Estimates for ideal, clean interfaces

At the ML-r2SCAN+rVV10 level, TlBr (110) [Pm-3m] covered by Co2MnSi (111) [Fm-3m] (remark: this method failed a lab check: work of separation) shows a work of interfacial separation of 1.16 J/m^2.
According to ML-r2SCAN+rVV10, SrIn2P2 (0001) [P6_3/mmc] covered by ZrSi (001) [Cmcm] (remark: this method failed a lab check: work of separation) has a work of interfacial separation of 1.96 J/m^2.
According to ML-r2SCAN+rVV10, I-42d ZnSnP2(100) on P4/nmm Ba2OTe(001) has a work of interfacial separation of 0.31 J/m^2.
According to ML-r2SCAN+rVV10, BN (0001) [P6_3/mmc] covered by LaPd3 (110) [Pm-3m] (remark: this method failed a lab check: work of separation) has a work of interfacial separation of 0.69 J/m^2.
According to ML-r2SCAN+rVV10, Li3Sb (111) [Fm-3m] covered by FeCo (110) [Pm-3m] (remark: this method failed a lab check: work of separation) has a work of interfacial separation of 1.26 J/m^2.
At the ML-r2SCAN+rVV10 level, Fd-3m NdMg2(111) on Pm-3m TiRu(100) shows a work of interfacial separation of 3.66 J/m^2.
According to ML-r2SCAN+rVV10, Co2Al9 (001) [P2_1/c] covered by Hf3AlN (001) [Cmcm] has a work of interfacial separation of 3.25 J/m^2.
According to ML-r2SCAN+rVV10, Pb (111) [Fm-3m] covered by ZrH2 (101) [I4/mmm] has a work of interfacial separation of 1.41 J/m^2.
According to ML-r2SCAN+rVV10, the V-terminated SrVO3 (001) (cubic perovskite type)/TiN (001) interface (remark: this method has passed no lab check, and failed one on pairs that react) has a work of separation (WoS) of 1.63 J/m^2.
According to ML-r2SCAN+rVV10, Y2Ti2O7 (110) [Fd-3m] covered by DyH2 (110) [Fm-3m] (remark: this method failed a lab check: work of separation) has a work of interfacial separation of 1.44 J/m^2.
According to ML-r2SCAN+rVV10, Ge (111) [Fd-3m] covered by Ir2P (111) [Fm-3m] (remark: this method failed a lab check: work of separation) has a work of interfacial separation of 3.13 J/m^2.
At the ML-r2SCAN+rVV10 level, Al2O3 (01-12) [R-3c] covered by Ni3Si (100) [Pm-3m] (remark: this method failed a lab check: work of separation) shows a work of interfacial separation of 1.94 J/m^2.
At the ML-r2SCAN+rVV10 level, CaSe (100) [Fm-3m] covered by BaO (100) [Fm-3m] shows a work of interfacial separation of 0.48 J/m^2.
At the ML-r2SCAN+rVV10 level, PtS (001) [P4_2/mmc] covered by RuSb2 (101) [Pnnm] shows a work of interfacial separation of 1.52 J/m^2.
According to ML-r2SCAN+rVV10, Tl2PtCl6 (110) [Fm-3m] covered by Ir (110) [Fm-3m] (remark: this method failed a lab check: work of separation) has a work of interfacial separation of 1.62 J/m^2.
According to ML-r2SCAN+rVV10, Fm-3m CoSi2(111) on I4/m Nb5Se4(110) has a work of interfacial separation of 1.45 J/m^2.
At the ML-r2SCAN+rVV10 level, Pm-3m HoTl(111) on Pbcn W2C(010) shows a work of interfacial separation of 3.74 J/m^2.
At the ML-r2SCAN+rVV10 level, Ba3P4 (010) [Fdd2] covered by PdHg (101) [P4/mmm] (remark: this method failed a lab check: work of separation) shows a work of interfacial separation of 1.06 J/m^2.
According to ML-r2SCAN+rVV10, SrSn (010) [Cmcm] covered by TaB (111) [Cmcm] has a work of interfacial separation of 1.45 J/m^2.
According to ML-r2SCAN+rVV10, As (0001) [R-3m] covered by Zr2Se (010) [Pnnm] has a work of interfacial separation of 1.76 J/m^2.
At the ML-r2SCAN+rVV10 level, Ni3P (100) [I-4] covered by Ac (100) [Fm-3m] shows a work of interfacial separation of 3.09 J/m^2.
According to ML-r2SCAN+rVV10, SrCO3 (101) [Pnma] covered by V3Sb (100) [Pm-3n] (remark: this method failed a lab check: work of separation) has a work of interfacial separation of 1 J/m^2.
At the ML-r2SCAN+rVV10 level, the B-terminated MgB2 (10−14) (aluminium diboride type)/CoAl (110) interface (remark: this method has passed no lab check, and failed one on pairs that react) shows a work of separation (WoS) of 2.52 J/m^2.
At the ML-r2SCAN+rVV10 level, MgB2 (10-10) [P6/mmm] covered by Ti2AlN (10-10) [P6_3/mmc] shows a work of interfacial separation of 3.38 J/m^2.